A fitted model's guesses for materials that may not exist

| Compound | Method | Density [g/cm³] |
|---|---|---|
| amorphous As31Te8Se54S7 | an ML model of a learned potential | 4.25 |
| amorphous Ta55Si36Ti9 oxide | an ML model of a learned potential | 4.83 |
| amorphous Si30S38Te32 | an ML model of a learned potential | 2.88 |
| amorphous Si19S81 | an ML model of a learned potential | 1.80 |
| amorphous Mg13As6Te81 | an ML model of a learned potential | 5.47 |
| amorphous Ga67Y27Ti6 oxide | an ML model of a learned potential | 4.55 |
| amorphous La44Mg38Si18 oxide | an ML model of a learned potential | 4.74 |
| amorphous Ge23Si9Te53Se15 | an ML model of a learned potential | 4.77 |
| amorphous As22Sb8S70 | an ML model of a learned potential | 2.96 |
| amorphous Ge23As40Te10Se27 | an ML model of a learned potential | 4.62 |
| amorphous Ge18As17S65 | an ML model of a learned potential | 2.62 |
| amorphous Sc86As7Sr7 oxide | an ML model of a learned potential | 3.92 |
| amorphous Si96Sc4 oxynitride with 33% N | an ML model of a learned potential | 2.60 |
| amorphous Ta94Mg6 oxide | an ML model of a learned potential | 6.09 |
| amorphous 91.3SiO2·5.4Y2O3·3.3La2O3 | an ML model of a learned potential | 2.70 |
| amorphous 26.9Sc2O3·50.7SiO2·22.4Al2O3 | an ML model of a learned potential | 2.95 |
| amorphous As12Se75S13 | an ML model of a learned potential | 3.86 |
| amorphous Si11Sb11S78 | an ML model of a learned potential | 2.42 |
| amorphous Si15As40Te19Se26 | an ML model of a learned potential | 4.16 |
| amorphous 67.1SiO2·17.6La2O3·15.3MgO | an ML model of a learned potential | 3.77 |
| amorphous 95.8SiO2·4.2Al2O3 | an ML model of a learned potential | 2.20 |
| amorphous As59Te38S3 | an ML model of a learned potential | 5.11 |
| amorphous Si0.81La0.15Al0.04O1.138N0.511 | an ML model of a learned potential | 3.27 |
| amorphous Ge22Te11Se67 | an ML model of a learned potential | 4.17 |
| amorphous Si60Al18Y15La7 oxynitride with 6% N | an ML model of a learned potential | 3.16 |
| amorphous Ta76Y24 oxynitride with 16% N | an ML model of a learned potential | 6.09 |
| amorphous Ga28As11Sb17Se44 | an ML model of a learned potential | 4.99 |
| amorphous As79Ga18Sr3 oxynitride with 10% N | an ML model of a learned potential | 3.82 |
| amorphous Sb50Al45La5 oxide | an ML model of a learned potential | 4.16 |
| amorphous Si64Au29Sc7 oxide | an ML model of a learned potential | 3.14 |
| amorphous Ge13Sb20Te67 | an ML model of a learned potential | 5.80 |
| amorphous Ga26Si10As13Te51 | an ML model of a learned potential | 4.85 |